At the ML-r²SCAN level, Se in Ni at 400 K shows a Gibbs energy of GB segregation of -0.95 eV.

According to ML-r²SCAN, Mg solute in Ni at 900 K has a Gibbs energy of GB segregation of -0.55 eV.